Estimates for ideal, clean interfaces

formula	theory	remark	work of separation [J/m²]
Li3N(10-10) grown on ZnAs(100)	estimated r2SCAN+rVV10	-	0.74
Hf(0001) deposited on anatase-type TiO2(101)	estimated r2SCAN+rVV10	this method failed a lab check: a work of adhesion's change between two substrates	2.67
Au(111) on VN(001) (rock salt structure)	estimated r2SCAN+rVV10	this method has passed no lab check, and failed one on pairs that react	1.51
P6/mmm LaCu2(10-10) on Im-3m Na(110)	estimated r2SCAN+rVV10	-	1.23
I4/mmm In(001) on Fm-3m PrN(100)	estimated r2SCAN+rVV10	this method failed a lab check: work of separation	0.84
Pm-3m RuAl(110) on F-43m TmNiSb(100)	estimated r2SCAN+rVV10	this method failed a lab check: work of separation	2.81
Nb(110) grown on TlBiS2(10-14)	estimated r2SCAN+rVV10	this method failed a lab check: work of separation	3.11
Os(0001) grown on YB4(100)	estimated r2SCAN+rVV10	-	3.17
Pnnm CrB4(101) on F-43m AlAs(100)	estimated r2SCAN+rVV10	this method failed a lab check: work of separation	1.85
PaIr3(111) grown on Ti2InN(0001)	estimated r2SCAN+rVV10	-	5.06
R-3c NdAlO3(10-14) on Pbcn CaNb2O6(010)	estimated r2SCAN+rVV10	-	2.04
MgAl2O4(110) grown on GaP(110)	estimated r2SCAN+rVV10	-	1.13
Pnma Ni2Si(100) on Fm-3m Pt(111)	estimated r2SCAN+rVV10	-	4.18
TiB(001) grown on TiS2(0001)	estimated r2SCAN+rVV10	this method failed a lab check: work of separation	2.55
R-3m Ba2NF(10-14) on P4/nmm Bi2OS2(001)	estimated r2SCAN+rVV10	-	0.66
V(110) grown on Rh2O3(001)	estimated r2SCAN+rVV10	this method failed a lab check: work of separation	5.96
TbZn(100) grown on Cu(100)	estimated r2SCAN+rVV10	-	3.34
Fm-3m LuS(100) on I4/mcm Zr2Si(101)	estimated r2SCAN+rVV10	-	1.83
ScSb(100) grown on hexagonal CdS(10-10)	estimated r2SCAN+rVV10	this method failed a lab check: work of separation	0.66
TaN(10-10) (P-6m2) grown on PrHg(111)	estimated r2SCAN+rVV10	-	2.01
FeCo(110) grown on YB2(11-20)	estimated r2SCAN+rVV10	-	3.03
Fe3C(010) grown on Ru(10-11)	estimated r2SCAN+rVV10	-	5.19
Pnma GdScO3(100) on R3c BiAlO3(11-20)	estimated r2SCAN+rVV10	-	3.14
P6/mmm NbAu2(10-10) on R-3c GaF3(01-12)	estimated r2SCAN+rVV10	this method failed a lab check: work of separation	2.17
Cu(110) grown on RbSmO2(0001)	estimated r2SCAN+rVV10	this method failed a lab check: work of separation	0.44
Cu(111) on Pd-ended PdCoO2(0001) (delafossite structure)	estimated r2SCAN+rVV10	this method has passed no lab check, and failed one on pairs that react	4.21
Pt2Si(101) grown on Mo(110)	estimated r2SCAN+rVV10	-	3.88
P63/mmc Nb2GaC(0001) on P6/mmm YGa2(10-11)	estimated r2SCAN+rVV10	-	3.5
Zr3Si(100) grown on YSi(001)	estimated r2SCAN+rVV10	-	2.49
Tm(10-10) grown on MgB9N(10-11)	estimated r2SCAN+rVV10	this method failed a lab check: work of separation	3.87
Ir3Si4(100) grown on SrRuO3(010)	estimated r2SCAN+rVV10	-	3.6
Im-3m Ta(110) on Cmc21 Bi2SiO5(110)	estimated r2SCAN+rVV10	this method failed a lab check: work of separation	2.67